Estimated by a model fitted to DFT

Li on Ga's site next to interstitial O in β-Ga2O3 (space group C2/m) was studied in ML-HSE, where its complex binding energy (Li_Ga^0 + O_i^+ -> (Li_Ga–O_i)^+, positive means attraction) equals 1.89 eV.

Interstitial Mo (Mo_i) diffusion in tetragonal SrTiO3 (space group I4/mcm) (triply positive) was studied in surrogate r²SCAN, where its migration barrier equals 2.32 eV.

Interstitial Sr (Sr_i) diffusion in wurtzite BeO (space group P63mc) (doubly positive) was studied in ML-r²SCAN, where its migration barrier equals 1.69 eV.

A defect pair of Ba on the Hf site and the vanadium interstitial in monoclinic HfO2 was studied in estimated HSE (remark: shallow levels aren't counted), where its (+/0) level relative to the valence band maximum equals 3.05 eV.

Within ML-estimated HSE, C on O's site next to Si on Ti's site in rutile TiO2 (space group P42/mnm) (remark: shallow levels aren't counted) is found to have a (4+/2+) level relative to the valence band maximum of 2.69 eV.

Within ML-estimated HSE, interstitial Fe (Fe_i) diffusion in rutile SnO2 (space group P42/mnm) (singly positive) is found to have a migration barrier of 0.27 eV.

A defect pair of Be on the Hf site and K on the Si site in zircon-type HfSiO4 was studied in surrogate HSE, where its complex binding energy (p-type limit, E_F = E_v, positive means attraction) equals 2.31 eV.

A defect pair of a native Si interstitial and the vanadium interstitial in diamond cubic Si was studied in ML-HSE, where its complex binding energy (neutral pair from neutral constituents, positive means attraction) equals 2.46 eV.

Interstitial F next to interstitial K in 4H-SiC (space group P63mc) was studied in surrogate HSE, where its complex binding energy (E_F = E_v + E_g/2, positive means attraction) equals 0.88 eV.

A defect pair of the H interstitial and the Li interstitial in wurtzite GaN was studied in estimated HSE, where its complex binding energy (H_i^- + Li_i^+ -> (H_i–Li_i)^0, positive means attraction) equals 1.02 eV.

Within ML-HSE, a defect pair of N on the As site and the K interstitial in cubic GaAs is found to have a complex binding energy (neutral pair from neutral constituents, positive means attraction) of -0.03 eV.

Interstitial Ti (Ti_i) diffusion in wurtzite ZnO (space group P63mc) (singly positive) was studied in ML-r²SCAN, where its migration barrier equals 0.91 eV.